These calculated values have been blurred a little, so none is exact

approximate HSE06 predicts that Y on Hf's site next to Y on Hf's site in monoclinic HfO2 (space group P21/c) has an association energy for Y_Hf^{0} + Y_Hf^{0} -> (Y_Hf–Y_Hf)^{0} (positive = bound) of 0.52 eV.
approximate HSE06 gives a N–Li defect pair (N_O–Li_i) in β-gallium oxide (space group C2/m) an association energy for N_O^{0} + Li_i^{+1} -> (N_O–Li_i)^{+1} (positive = bound) of 0.28 eV.